- La3Ir2Ga4 (space group No. 12): ML-r2SCAN meta-GGA width of the hyperbolic region 0.000 eV
- Zr3Ru2Pd (space group No. 123): ML-r2SCAN meta-GGA width of the hyperbolic region 0.000 eV
- MgMn4Sn6 (space group No. 121): ML-r2SCAN meta-GGA width of the hyperbolic region 0.000 eV
- Cd2OSe (space group No. 36): ML-r2SCAN meta-GGA width of the hyperbolic region 0.001 eV
- CuRhIr2 (space group No. 44): ML-r2SCAN meta-GGA width of the hyperbolic region 0.000 eV
- Au6AlGe (space group No. 25): ML-r2SCAN meta-GGA width of the hyperbolic region 0.000 eV
- Ni5Ir4Pt15 (space group No. 147): ML-r2SCAN meta-GGA width of the hyperbolic region 0.000 eV
- Fe3WRu4 (space group No. 166): ML-r2SCAN meta-GGA width of the hyperbolic region 0.000 eV
- MgRh4Pb6 (space group No. 121): ML-r2SCAN meta-GGA width of the hyperbolic region 0.000 eV
- ScMgMo (space group No. 74): ML-r2SCAN meta-GGA width of the hyperbolic region 0.000 eV
- LaRhCuGaHg (space group No. 129): ML-r2SCAN meta-GGA width of the hyperbolic region 0.000 eV
- In2Hg4Bi3 (space group No. 148): ML-r2SCAN+rVV10 width of the hyperbolic region 0.000 eV
- Mg3ZrZn4 (space group No. 123): ML-r2SCAN meta-GGA width of the hyperbolic region 0.000 eV
- CrGaGeRh3 (space group No. 11): ML-r2SCAN meta-GGA width of the hyperbolic region 0.000 eV
- ScMoRuGa (space group No. 99): ML-r2SCAN meta-GGA width of the hyperbolic region 0.000 eV
- AlIn3Pd3 (space group No. 71): ML-r2SCAN meta-GGA width of the hyperbolic region 0.000 eV
- YZrAg4 (space group No. 123): ML-r2SCAN meta-GGA width of the hyperbolic region 0.000 eV
- Sr3Au4In2P2 (space group No. 164): ML-r2SCAN meta-GGA width of the hyperbolic region 0.155 eV
- Co2ZrSi (space group Cmcm): ML-r2SCAN meta-GGA width of the hyperbolic region 0.000 eV
- Y2Ga3Al6 (space group No. 189): ML-r2SCAN meta-GGA width of the hyperbolic region 0.000 eV
- Mo3IrGa (space group Pmmn): ML-r2SCAN meta-GGA width of the hyperbolic region 0.000 eV
- Zr4CAs2N (space group No. 164): ML-r2SCAN meta-GGA width of the hyperbolic region 0.000 eV
- Ca2Rh4AlSi3 (space group No. 65): ML-r2SCAN meta-GGA width of the hyperbolic region 0.000 eV
- Pa2W3 (space group I4/mmm): ML-r2SCAN meta-GGA width of the hyperbolic region 0.000 eV
- LaHf3Si2Ge2 (space group No. 42): ML-r2SCAN meta-GGA width of the hyperbolic region 0.000 eV
- SrMgY (space group No. 129): ML-r2SCAN meta-GGA width of the hyperbolic region 0.000 eV
- Sc2LaInN (space group No. 123): ML-r2SCAN meta-GGA width of the hyperbolic region 0.000 eV
- In2Ta3Te6 (space group R32): ML-r2SCAN meta-GGA width of the hyperbolic region 0.000 eV
- Ti5WOs4 (space group No. 123): ML-r2SCAN meta-GGA width of the hyperbolic region 0.000 eV
- RhCu9Au2 (space group No. 123): ML-r2SCAN meta-GGA width of the hyperbolic region 0.000 eV
- Rh2AuGa2 (space group No. 127): ML-r2SCAN meta-GGA width of the hyperbolic region 0.000 eV
- CaRhIr (space group No. 62): ML-r2SCAN meta-GGA width of the hyperbolic region 0.000 eV